ScNb2B2 (P3) | ML-r2SCAN | imaginary part of the dielectric constant due to interband transitions at 0.75 eV: 36.1
La2BaNi2 (I4/mmm) | ML-r2SCAN | imaginary part of the dielectric constant due to interband transitions at 0.75 eV: 37.4
Sc4GaFe4Sn (I-43m) | ML-r2SCAN | imaginary part of the dielectric constant due to interband transitions at 0.75 eV: 44.1
ZrHfPtAl (F-43m) | ML-r2SCAN | imaginary part of the dielectric constant due to interband transitions at 0.75 eV: 35.3
Cu2AuSbTe4 (R3m) | ML-r2SCAN | imaginary part of the dielectric constant due to interband transitions at 0.75 eV: 27.9
Y5Ga4Si (P4/mmm) | ML-r2SCAN | imaginary part of the dielectric constant due to interband transitions at 0.75 eV: 18.5
WNiP8 (Cm) | ML-r2SCAN | imaginary part of the dielectric constant due to interband transitions at 0.75 eV: 19.1
SrCa3ZrGa5Ni2 (P-1) | ML-r2SCAN | imaginary part of the dielectric constant due to interband transitions at 0.75 eV: 40.7
Ni2AsPd (P4/mmm) | ML-r2SCAN | imaginary part of the dielectric constant due to interband transitions at 0.75 eV: 27.8
Ba16Mg6In2Fe6Cu3 (P-3m1) | ML-r2SCAN | imaginary part of the dielectric constant due to interband transitions at 0.75 eV: 33.7
La4AgAl (P21/m) | ML-r2SCAN | imaginary part of the dielectric constant due to interband transitions at 0.75 eV: 58
Lu3Fe2AlSi2 (P6322) | ML-r2SCAN | imaginary part of the dielectric constant due to interband transitions at 0.75 eV: 35.9
In3GaSn5Au2 (P-3m1) | ML-r2SCAN | imaginary part of the dielectric constant due to interband transitions at 0.75 eV: 102
Ca5B2Sb (I4/mcm) | ML-r2SCAN | imaginary part of the dielectric constant due to interband transitions at 0.75 eV: 18.1
Dy2Ni2Sn (Immm) | ML-r2SCAN | imaginary part of the dielectric constant due to interband transitions at 0.75 eV: 34.6
SrAg8As3 (R3m) | ML-r2SCAN | imaginary part of the dielectric constant due to interband transitions at 0.75 eV: 14.5
VMnRh6 (P-6m2) | ML-r2SCAN | imaginary part of the dielectric constant due to interband transitions at 0.75 eV: 84
La2Ni3AuGe4 (P-4m2) | ML-r2SCAN | imaginary part of the dielectric constant due to interband transitions at 0.75 eV: 34.2
Co6RhIr (P4/mmm) | ML-r2SCAN | imaginary part of the dielectric constant due to interband transitions at 0.75 eV: 39.8
C20H28AuS6 (P-1) | ML-r²SCAN+rVV10 | imaginary part of the dielectric constant due to interband transitions at 0.75 eV: 0.60
Ru9Zn7Ta8 (P-3) | ML-r2SCAN | imaginary part of the dielectric constant due to interband transitions at 0.75 eV: 34.7
Ca3Sc4 (I4/mmm) | ML-r2SCAN | imaginary part of the dielectric constant due to interband transitions at 0.75 eV: 42.7
Sr3La3In4O2 (I41/amd) | ML-r2SCAN | imaginary part of the dielectric constant due to interband transitions at 0.75 eV: 22.4
SrPGe (P63/mmc) | ML-r2SCAN | imaginary part of the dielectric constant due to interband transitions at 0.75 eV: 6.0
Ba6Mg3N2 (I4/mmm) | ML-r2SCAN | imaginary part of the dielectric constant due to interband transitions at 0.75 eV: 24.2
Pd2NbIn (P4/mmm) | ML-r2SCAN | imaginary part of the dielectric constant due to interband transitions at 0.75 eV: 38.2
Ho3Ni2PdPt3 (Pnma) | ML-r2SCAN | imaginary part of the dielectric constant due to interband transitions at 0.75 eV: 47.1
Ga2Zn3Sb2 (P63/mmc) | ML-r2SCAN | imaginary part of the dielectric constant due to interband transitions at 0.75 eV: 38.7
USnAs (Pnma) | ML-r2SCAN | imaginary part of the dielectric constant due to interband transitions at 0.75 eV: 36.5
LiY2AgAs4 (R3) | ML-r2SCAN | imaginary part of the dielectric constant due to interband transitions at 0.75 eV: 15.9
BaNi2Sn (P-421m) | ML-r2SCAN | imaginary part of the dielectric constant due to interband transitions at 0.75 eV: 22.0
Hf3Ni2Cu4 (P-62m) | ML-r2SCAN | imaginary part of the dielectric constant due to interband transitions at 0.75 eV: 57